| formula | space group | theory | crystal density [g/cm^3] |
|---|---|---|---|
| Ni8Al16ErNd7 | Amm2, orthorhombic | ML-r²SCAN | 5.86 |